These calculated values have been blurred a little, so none is exact

At the approximate HSE06 level, a complex of Mg at a Si site and O substituting for N in β-Si3N4 shows a binding energy (positive if they attract) (Mg_Si(-1) + O_N(+1) → Mg_Si–O_N(0)) of 1.58 eV. According to approximate HSE06, the first-neighbour pair formed by a single N atom replacing O and a single B atom replacing Si in hafnon (HfSiO4) has a complex binding energy for total charge -1 of 0.61 eV. According to approximate HSE06, the nearest-neighbour pair of the B_Si substitutional defect and a single B atom replacing C in 4H-SiC [P63mc] has a pair binding energy at total charge 0 of 1.46 eV. According to approximate HSE06, a single Au atom replacing Si paired with In on the Si sublattice at nearest-neighbour distance in diamond cubic Si has a pair binding energy (Au_Si(+1) + In_Si(-1) → Au_Si–In_Si(0)) of 1.12 eV. At the approximate HSE06 level, Ca replacing a Ga atom paired with a Sn_Ga substitution in β-Ga2O3 shows an equilibrium binding energy at the conduction band's bottom of 0.4 eV. According to approximate HSE06, one Sr atom in place of a host La atom directly beside Hf at a site normally held by Al in rhombohedral perovskite LaAlO3 has a fixed-charge binding energy for Hf_Al(+1) + Sr_La(+1) → Hf_Al–Sr_La(+2) of 0.18 eV. According to approximate HSE06, the C-on-O substitution as a nearest neighbour of W substituting for Hf in monoclinic HfO2 (remark: C_O–W_Hf can rearrange into a lower defect) has a stabilization energy of the pair in C_O(-2) + W_Hf(0) → C_O–W_Hf(-2) of 0.4 eV. According to approximate HSE06, Si on Sc's site next to Si on Sc's site in cubic Sc2O3 [Ia-3] (remark: the host may rearrange around Si_Sc–Si_Sc(+4)) has a reaction energy gain for Si_Sc(+1) + Si_Sc(+1) + 2 h⁺ → Si_Sc–Si_Sc(+4) of 0.94 eV.